Q: What does ML-r2SCAN+rVV10 give for SnO2–ZnO–MgO glass (65 mol% SnO2, 24 mol% ZnO, 11 mol% MgO) (remark: a learned potential made the glass)?
A: The Young's modulus is 123 GPa.

Q: What does ML-DFT (r2SCAN) give for Ni67Ta20Co13 glass (at.%) (remark: a learned potential made the glass; the modulus is about 15% above a fully relaxed glass's)?
A: The Young's modulus is 147 GPa.

Task: estimate the ML-r2SCAN+rVV10 result for Ge40Sb31Te29 glass (at.%) (remark: a learned potential made the glass).
Answer: Young's modulus 35 GPa

Q: What does ML-r2SCAN+rVV10 give for amorphous Si63Mg29P8 oxynitride with 51% N (remark: a learned potential made the glass)?
A: The Young's modulus is 154 GPa.